Approximate values from a learned model for real and hypothetical materials

Task: estimate the ML-r2SCAN meta-GGA result for Zr<sub>4</sub>GeO<sub>2</sub> (Cmcm, orthorhombic).
Answer: visible light transmission (VLT) through a 10 nm film 25 %

Q: What does ML-r²SCAN+U give for Zr<sub>3</sub>Ni<sub>2</sub>SnO<sub>10</sub> (Imm2, orthorhombic) (temp. 300 K)?
A: The phonon frequency below which 90% of the heat is carried is 207 cm⁻¹.

Q: What does ML-r2SCAN meta-GGA give for NbMoSi (Pnma, orthorhombic)?
A: The reflectance (λ = 633 nm) is 55 %.

Task: estimate the ML-r2SCAN meta-GGA result for lithium thioindate (P2<sub>1</sub>, monoclinic).
Answer: total infrared absorption intensity 1400 km/mol

Q: What does ML-r2SCAN meta-GGA give for YFe<sub>2</sub>Ge<sub>2</sub> (I4/mmm, tetragonal)?
A: The vibrational free energy at 200 K is 12 meV atom⁻¹.

Q: What does ML-r2SCAN meta-GGA give for SrNi<sub>3</sub>Ge<sub>6</sub> (P3<sub>1</sub>21, trigonal)?
A: The calculated density is 6.8 g/cm³.

Task: estimate the ML-r2SCAN meta-GGA result for SrZn<sub>6</sub>In<sub>6</sub>SiAg<sub>10</sub>Pt<sub>2</sub> (P4/mmm, tetragonal).
Answer: Poisson ratio (ν) 0.38

Task: estimate the ML-HSE06 hybrid DFT result for ThAl<sub>4</sub>C<sub>4</sub> (P4/n, tetragonal).
Answer: predicted min. direct gap 1.0 eV

Task: estimate the ML-r2SCAN meta-GGA result for Nb<sub>2</sub>VN (P6<sub>3</sub>/mmc, hexagonal).
Answer: modulus of elasticity in tension 259 GPa

Task: estimate the ML-r2SCAN meta-GGA result for W<sub>7</sub>Mo<sub>4</sub>Cr (P1, triclinic).
Answer: single-crystal elastic constant C12 185 GPa

Q: What does ML-r2SCAN meta-GGA give for TaV2Cd4PO14 (C2)?
A: The polaron effective mass m<sub>p</sub>* (holes) is 10 m0.

Q: What does ML-r2SCAN meta-GGA give for AgLaW<sub>2</sub>O<sub>8</sub> (I-4, tetragonal)?
A: The peak electromechanical coupling k² of the shear thickness mode is 1 %.

Q: What does ML-r²SCAN+rVV10 give for Ag<sub>2</sub>HgGeTe<sub>4</sub>Se<sub>2</sub>S (Cm, monoclinic)?
A: The energy spacing of the two uppermost valence bands is 0.15 eV.

Task: estimate the ML-r2SCAN meta-GGA result for ordered Rb<sub>0.5</sub>Na<sub>1.5</sub>S (C2/m, monoclinic).
Answer: B/G 1.9

Q: What does ML-HSE06 hybrid DFT give for calcium orthostannate (C2, monoclinic)?
A: The linear birefringence is 0.04.

Task: estimate the ML-r2SCAN meta-GGA result for Ba<sub>2</sub>MgWN<sub>4</sub> (P-1, triclinic).
Answer: modulus of elasticity in tension 92 GPa

Q: What does ML-r2SCAN meta-GGA give for YPaFe<sub>2</sub>Ge<sub>2</sub> (P-3m1, trigonal)?
A: The ħω_p (max) is 2.5 eV.

Task: estimate the ML-r2SCAN meta-GGA result for V<sub>7</sub>Al<sub>3</sub> (C2/m, monoclinic).
Answer: optical absorption per unit volume of a small spherical particle in water between 400 and 700 nm 11 μm²/μm³

Task: estimate the ML-r2SCAN meta-GGA result for BaIn4Sn2 (P42/mnm).
Answer: ε<sub>2</sub> at 1.25 eV excluding the intraband (Drude) term 51

Q: What does ML-r²SCAN+rVV10 and r²SCAN give for thallium lead trichloride (Pnma, orthorhombic)?
A: The total infrared absorption intensity is 1070 km/mol.

Q: What does ML-r²SCAN+rVV10 and r²SCAN give for HgInGaTe<sub>2</sub>Se<sub>2</sub> (P1, triclinic)?
A: The maximum polar-mode LO frequency ω<sub>LO</sub> is 244 cm⁻¹.

Task: estimate the ML-r2SCAN meta-GGA result for CaPt2Si (Pnma).
Answer: lowest bulk plasmon energy 15 eV

Q: What does ML-r²SCAN+rVV10 give for Sr2Ru (C2/m)?
A: The ε<sub>2</sub> at 0.5 eV excluding the intraband (Drude) term is 36.

Task: estimate the ML-r2SCAN meta-GGA result for Na<sub>2</sub>AuH<sub>4</sub> (P2<sub>1</sub>/c, monoclinic).
Answer: single-crystal elastic constant C44 15 GPa